Estimates from a network trained on simulations for known or invented materials (not simulated directly)

- BaTcO3 in R-3m, rhombohedral: ML-HSE06 estimated energy band gap 2.78 eV
- cubic CoGa (110) deposited on cubic MgAl2O4 (100): ML-r2SCAN+rVV10 with HSE06 band edges (remark: this method failed a lab check) electron Schottky barrier 3.17 eV
- CsGdP4O12 in P2_1/c, monoclinic: ML-HSE06 estimated energy band gap 7.48 eV
- K3Zn3Bi2 in R-3m: ML-r2SCAN+rVV10 G-modulus 9.5 GPa
- amorphous Ge26S22Si6Te46: an ML model of a learned potential dens. 4.40 g/cm3
- cubic NaI (100)/orthorhombic Sr3GeO (010) heterojunction: ML-r2SCAN+rVV10 with HSE06 band edges VBO (NaI relative to Sr3GeO) -4.04 eV
- Au impurity in Ta at T = 700 K: ML-r²SCAN Gibbs free energy of grain boundary segregation -0.53 eV
- InGeSe in R-3m, F on Se's site: ML-DD-RSH-CAM (remark: further charges may be stable) trap level Et − Ev (+1/0) 0.82 eV